Estimated by a model fitted to DFT

Q: What does ML-predicted r2SCAN+rVV10 give for a TaO2(100)/CaMg2Bi2(0001) junction (remark: this method failed a lab check: work of separation)?
A: The separation work is 1 J/m2.

Task: estimate the ML-predicted r2SCAN+rVV10 result for rutile-type SiO2(100) covered by Ga(010) (remark: this method failed a lab check: a work of adhesion's change between two substrates).
Answer: ideal work of separation (W_sep) 0.2 J/m2

Q: What does ML-predicted r2SCAN+rVV10 give for R-3c Zr3O(0001) on P63/mmc AuSn(0001)?
A: The separation work is 3.4 J/m2.

Task: estimate the ML-predicted r2SCAN+rVV10 result for TaB(101) covered by Au(111) (remark: this method has passed no lab check, and failed one on pairs that react).
Answer: ideal work of separation (W_sep) 2.9 J/m2

Q: What does ML-predicted r2SCAN+rVV10 give for Pnma TlAgTe(001) on P3121 GaAsO4(0001)?
A: The separation work is 1 J/m2.

Task: estimate the ML-predicted r2SCAN+rVV10 result for a Co2MnGa(100)/Na2O(110) junction (remark: this method failed a lab check: work of separation).
Answer: separation work 1.9 J/m2

Q: What does ML-predicted r2SCAN+rVV10 give for a SrBi2O4(100)/Cu2CdGeTe4(110) junction?
A: The separation work is 0.4 J/m2.

Q: What does ML-predicted r2SCAN+rVV10 give for Pnma Ir2Si(001) on I-42m NiSi3P4(101) (remark: this method failed a lab check: work of separation)?
A: The separation work is 3.3 J/m2.

Q: What does ML-predicted r2SCAN+rVV10 give for an YSb(100)/ThP(100) junction?
A: The separation work is 0.8 J/m2.

Q: What does ML-predicted r2SCAN+rVV10 give for an YAg(110)/TmTl(111) junction?
A: The separation work is 1.9 J/m2.

Task: estimate the ML-predicted r2SCAN+rVV10 result for a TbAs(100)/SrPd2(111) junction.
Answer: separation work 1.5 J/m2

Q: What does ML-predicted r2SCAN+rVV10 give for a MoSi2(001)/SrHg(110) junction?
A: The separation work is 2 J/m2.

Q: What does ML-predicted r2SCAN+rVV10 give for P-6m2 MoP(0001) on Pnma Pd3B(001)?
A: The separation work is 4 J/m2.

Q: What does ML-predicted r2SCAN+rVV10 give for a TiSi(001)/Ta2O5(110) junction (remark: this method failed a lab check: work of separation)?
A: The separation work is 1.5 J/m2.

Q: What does ML-predicted r2SCAN+rVV10 give for a TaGe2(10-10)/Ca2SnO4(101) junction (remark: this method failed a lab check: work of separation)?
A: The separation work is 2.1 J/m2.

Task: estimate the ML-predicted r2SCAN+rVV10 result for a V3Ge(100)/Ti3B4(001) junction.
Answer: separation work 3.5 J/m2

Q: What does ML-predicted r2SCAN+rVV10 give for Pm-3n V3Si(110) on Cmmm CdUO4(010) (remark: this method failed a lab check: work of separation)?
A: The separation work is 3.4 J/m2.

Task: estimate the ML-predicted r2SCAN+rVV10 result for a HoRh(110)/ZrW2(110) junction.
Answer: separation work 3.7 J/m2

Task: estimate the ML-predicted r2SCAN+rVV10 result for a LuMg(100)/BaO2(001) junction (remark: this method failed a lab check: work of separation).
Answer: separation work 7.9 J/m2

Task: estimate the ML-predicted r2SCAN+rVV10 result for a TiRe(100)/CaCN2(11-20) junction (remark: this method failed a lab check: work of separation).
Answer: separation work 1.4 J/m2

Task: estimate the ML-predicted r2SCAN+rVV10 result for a Ta2AlC(0001)/CdF2(110) junction (remark: this method failed a lab check: work of separation).
Answer: separation work 2.4 J/m2

Task: estimate the ML-predicted r2SCAN+rVV10 result for P63/mmc Co(10-11) on Pmn21 Te2SO7(010) (remark: this method failed a lab check: work of separation).
Answer: separation work 0.5 J/m2

Q: What does ML-predicted r2SCAN+rVV10 give for Pnma ThS2(100) on P63/mmc SrAgP(10-10)?
A: The separation work is 1.2 J/m2.

Task: estimate the ML-predicted r2SCAN+rVV10 result for a TiSe2(0001)/Sc3InN(110) junction.
Answer: separation work 2 J/m2

Q: What does ML-predicted r2SCAN+rVV10 give for Rh(001) on WSi2(101) (molybdenum disilicide structure) (remark: this method has passed no lab check, and failed one on pairs that react)?
A: The ideal work of separation (W_sep) is 5 J/m2.

Task: estimate the ML-predicted r2SCAN+rVV10 result for P63/mmc Os(0001) on Pm-3m ZrRh3(100).
Answer: separation work 5.1 J/m2

Task: estimate the ML-predicted r2SCAN+rVV10 result for Fm-3m SrO(100) on Pnma GeS(001).
Answer: separation work 0.4 J/m2

Q: What does ML-predicted r2SCAN+rVV10 give for a NbC(100)/Sb(01-15) junction?
A: The separation work is 0.7 J/m2.

Q: What does ML-predicted r2SCAN+rVV10 give for a MgBr2(0001)/Bi2Te2Se(0001) junction?
A: The separation work is 0.2 J/m2.

Q: What does ML-predicted r2SCAN+rVV10 give for a Gd2BiO2(101)/LaRh(010) junction?
A: The separation work is 1.3 J/m2.

Task: estimate the ML-predicted r2SCAN+rVV10 result for Pm-3m HfRu(110) on C2/m Nb6C5(021).
Answer: separation work 4 J/m2

Q: What does ML-predicted r2SCAN+rVV10 give for a Ba2OTe(001)/ScTaO4(010) junction?
A: The separation work is 1 J/m2.